Surrogate-model predictions for real and hypothetical materials

| formula | space group | method | remark | result |
|---|---|---|---|---|
| Co2Ga17Sc12C9 | P2/m, No. 10 | ML-r2SCAN | - | bulk elastic modulus 111 GPa |
| amorphous Sb36Ge14Te27Se23 | - | ML-r2SCAN with HSE06's shift | a learned potential made the glass; this method failed a lab check | estimated Tauc optical gap 0.65 eV |